Surrogate-model predictions

formula & theory & remark & result \\
\hline
GaSb(110) with a Sr$_{3}$SnO(110) overlayer & ML-estimated r²SCAN+rVV10 & this method failed a lab check: work of separation & ideal work of separation (W$_{sep}$) 0.94 J m⁻² \\
P63/mmc Sm(0001) on P42/mnm CoGa3(100) & ML-estimated r²SCAN+rVV10 & - & ideal work of separation (W$_{sep}$) 2.91 J m⁻² \\
TmTl(111) with a Cu(100) overlayer & ML-estimated r²SCAN+rVV10 & - & ideal work of separation (W$_{sep}$) 2.4 J m⁻² \\
I4/mmm In(001) on I4/m Ga2Te5(101) & ML-estimated r²SCAN+rVV10 & this method failed a lab check: work of separation & ideal work of separation (W$_{sep}$) 0.67 J m⁻² \\
YRh$_{2}$(110) with a NiMnSb(110) overlayer & ML-estimated r²SCAN+rVV10 & - & ideal work of separation (W$_{sep}$) 3.17 J m⁻² \\
Cmcm BaPd(111) on Fm-3m Ca(100) & ML-estimated r²SCAN+rVV10 & - & ideal work of separation (W$_{sep}$) 1.21 J m⁻² \\
SrSn(001) with a NiSi$_{2}$(111) overlayer & ML-estimated r²SCAN+rVV10 & - & ideal work of separation (W$_{sep}$) 1.36 J m⁻² \\
ErMg(111) with a Re(10-11) overlayer & ML-estimated r²SCAN+rVV10 & - & ideal work of separation (W$_{sep}$) 3.57 J m⁻² \\
SrGa$_{4}$(112) with an IrO$_{2}$(110) overlayer & ML-estimated r²SCAN+rVV10 & - & ideal work of separation (W$_{sep}$) 2.97 J m⁻² \\
I4/mmm TaNi2(110) on Im-3m Li(110) & ML-estimated r²SCAN+rVV10 & - & ideal work of separation (W$_{sep}$) 2.14 J m⁻² \\
Ta$_{3}$Al$_{2}$C(110) with a V$_{3}$Sb(100) overlayer & ML-estimated r²SCAN+rVV10 & - & ideal work of separation (W$_{sep}$) 4.09 J m⁻² \\
I-42d CuAlS2(110) on F-43m BN(100) & ML-estimated r²SCAN+rVV10 & - & ideal work of separation (W$_{sep}$) 1.48 J m⁻² \\
ThRh$_{3}$(100) with a Pt$_{2}$B(0001) overlayer & ML-estimated r²SCAN+rVV10 & - & ideal work of separation (W$_{sep}$) 3.88 J m⁻² \\
Pmmn Ag3Sn(021) on Pnnm Pd2B(010) & ML-estimated r²SCAN+rVV10 & - & ideal work of separation (W$_{sep}$) 2.56 J m⁻² \\
Sc$_{3}$InN(111) with an Ir(111) overlayer & ML-estimated r²SCAN+rVV10 & - & ideal work of separation (W$_{sep}$) 5.05 J m⁻² \\
Im-3m Nb(111) on R-3m NiCl2(0001) & ML-estimated r²SCAN+rVV10 & this method failed a lab check: work of separation & ideal work of separation (W$_{sep}$) 0.68 J m⁻² \\
Pm-3m YZn(100) on P4/mmm FePt(101) & ML-estimated r²SCAN+rVV10 & - & ideal work of separation (W$_{sep}$) 3.48 J m⁻² \\
Y$_{5}$Ge$_{3}$(10-10) with a FeNi(100) overlayer & ML-estimated r²SCAN+rVV10 & - & ideal work of separation (W$_{sep}$) 3.42 J m⁻² \\
interface between Sn(100) and Mg-terminated MgB$_{2}$(0001) & ML-estimated r²SCAN+rVV10 & this method has passed no lab check, and failed one on pairs that react & separation work 1.61 J m⁻² \\
Ni$_{3}$Si(100) with a β-W(100) overlayer & ML-estimated r²SCAN+rVV10 & - & ideal work of separation (W$_{sep}$) 6.19 J m⁻² \\
AlN(10-10) with a CoGe$_{2}$(111) overlayer & ML-estimated r²SCAN+rVV10 & this method failed a lab check: work of separation & ideal work of separation (W$_{sep}$) 1.57 J m⁻² \\
BaBiO$_{3}$(10-1) with a B$_{6}$As(10-11) overlayer & ML-estimated r²SCAN+rVV10 & - & ideal work of separation (W$_{sep}$) 3.61 J m⁻² \\
CaBr$_{2}$(010) with a ScNi$_{2}$(100) overlayer & ML-estimated r²SCAN+rVV10 & this method failed a lab check: work of separation & ideal work of separation (W$_{sep}$) 0.66 J m⁻² \\
Ir$_{4}$Si$_{5}$(001) with a NiAl(110) overlayer & ML-estimated r²SCAN+rVV10 & - & ideal work of separation (W$_{sep}$) 3.11 J m⁻² \\